Learned estimates of DFT results for real and hypothetical materials (not first-principles results).

| Crystal | Method | Remark | Result |
|---|---|---|---|
| In0.125Al0.875P/AlAs on ZnSe(001) | ML-HSE06 + SOC | this method failed a lab check | conduction band lineup (AlAs measured from In0.125Al0.875P) 0.30 eV |
| a-Ni-Co-Fe-B (39 at.% Co, 12 at.% Fe and 9 at.% B, balance Ni) | ML-r2SCAN meta-GGA | a learned potential made the glass | density 8.54 g/cm³ |
| interface of Ga0.0625In0.9375As with Hg0.375Cd0.625S0.375Se0.625, coherently strained to (001)-oriented InP | ML-HSE06 + SOC | this method failed a lab check | valence band lineup (In0.9375Ga0.0625As measured from Hg0.375Cd0.625S0.375Se0.625) 0.69 eV |
| interface of KTaO3 with Ba0.5Sr0.5Hf0.75Ti0.25O3, coherently strained to (001)-oriented KNb0.25Sb0.75O3 | an ML model of a dielectric-dependent hybrid + SOC | this method failed a lab check | valence band lineup (KTaO3 measured from Ba0.5Sr0.5Hf0.75Ti0.25O3) -0.01 eV |